Estimated by a model fitted to DFT

crystal	space group	system	theory	result
monoclinic HfO2	-	single Ta atom replacing Hf in the first coordination shell of interstitial Cu	ML-estimated HSE06	binding energy (Fermi level at mid-gap) -0.05 eV
ZB GaAs	-	O at an interstitial site paired with the Li_i defect at nearest-neighbour distance	estimated HSE06	reaction energy gain for Li_i(+1) + O_i(0) → Li_i–O_i(+1) 0.26 eV
diamond cubic Si	Fd-3m	Li interstitial as a nearest neighbour of As at a site normally held by Si	surrogate HSE06	binding energy (positive if they attract) (As_Si(+1) + Li_i(+1) + 2 e⁻ → As_Si–Li_i(0)) 0.04 eV
monoclinic ZrO2	-	Al on Zr's site next to Be on Zr's site	ML-HSE06	binding energy (positive if they attract) (between neutral defects) 1.41 eV
zinc-blende InP	F-43m	1NN complex of a single As atom replacing In with an empty P lattice site	ML-predicted HSE06	binding energy (positive if they attract) (As_In(0) + v_P(-1) → As_In–v_P(-1)) 1.08 eV
h-BN	P63/mmc	fluorine atom occupying a nitrogen site paired with a hydrogen atom at an interstitial site	estimated HSE06	binding energy (Fermi level at mid-gap) 3.93 eV
wurtzite GaN	P63mc	H_i defect and Be at a site normally held by Ga on neighbouring sites	estimated HSE06	energy gain upon Be_Ga(-1) + H_i(+1) → Be_Ga–H_i(0) 1.64 eV
w-AlN	-	V_N defect and one Li atom in an interstitial position on neighbouring sites	ML-HSE06	binding energy (positive if they attract) (Fermi level at the valence band's top) -1.23 eV
Hf0.5Zr0.5O2 in hafnia's polar orthorhombic form, with Hf and Zr in alternate (001) planes	-	Cu_Zr-Hf_Zr pair	estimated HSE06	energy lowering upon pairing, Cu_Zr(-3) + Hf_Zr(0) → Cu_Zr–Hf_Zr(-3) 0.2 eV
alpha-quartz SiO2	P3221	substitutional Be on the Si sublattice paired with a V_O vacancy	estimated HSE06	energy released by the reaction Be_Si(0) + v_O(+2) → Be_Si–v_O(+2) 2.54 eV
β-Si3N4	-	Al at a Si site next to Te substituting for N	ML-HSE06	binding energy of the neutral pair 5.15 eV
4H-SiC	-	one Bi atom in place of a host C atom and substitutional O on the C site side by side	surrogate HSE06	binding energy (positive if they attract) (between neutral defects) 1.65 eV
rutile SnO2	-	Sc_Sn-Li_i pair	ML-estimated HSE06	stabilization energy of the pair in Sc_Sn(-1) + Li_i(+1) → Sc_Sn–Li_i(0) 0.69 eV
2H-WSe2	P63/mmc	complex of Ca substituting for W and the W vacancy at nearest-neighbour separation	ML-estimated HSE06	binding energy (positive if they attract) (Fermi level at the valence band's top) 2.46 eV
zinc-blende GaP	-	complex of In substituting for Ga and a Ga_i interstitial	ML-HSE06	binding energy (positive if they attract) (In_Ga(0) + Ga_i(+3) → In_Ga–Ga_i(+3)) 0.07 eV
alpha-Al2O3	R-3c	N_O-Sn_Al pair	surrogate HSE06	complex binding energy, N_O(-1) + Sn_Al(-1) → N_O–Sn_Al(-2) -0.38 eV
wurtzite ZnO	-	As_O-Y_Zn complex	estimated HSE06	binding energy for As_O(-1) + Y_Zn(+1) → As_O–Y_Zn(0) 0.55 eV
zircon-type ZrSiO4	-	complex of a C_O substitution and fluorine replacing an oxygen atom	ML-predicted HSE06	pair binding energy (C_O(-2) + F_O(-1) → C_O–F_O(-3)) -0.13 eV
β-Ga2O3	-	substitutional La on the Ga sublattice paired with a P_Ga substitution	estimated HSE06	binding energy (positive if they attract) (La_Ga(0) + P_Ga(0) → La_Ga–P_Ga(0)) 0.46 eV
2H-WS2	-	C on W's site next to interstitial C	surrogate HSE06	pair binding energy at total charge 0 3.98 eV
rock-salt MgO	-	P_Mg-Y_Mg pair	ML-predicted HSE06	charge-conserving binding energy for P_Mg(+1) + Y_Mg(+1) → P_Mg–Y_Mg(+2) 0.01 eV
cubic In2O3	-	Sb on In's site next to Se on O's site	surrogate HSE06	E_B (neutral) 0.06 eV
orthorhombic Si2N2O	-	nearest-neighbor pair of a N vacancy and Se replacing an O atom	surrogate HSE06	reaction energy gain for Se_O(0) + v_N(-2) → Se_O–v_N(-2) 1.24 eV
bulk 2H-MoS2	-	first-neighbour pair formed by the Hf-on-Mo substitution and a single F interstitial	estimated HSE06	stabilization energy of the pair in Hf_Mo(0) + F_i(-1) → Hf_Mo–F_i(-1) 0.5 eV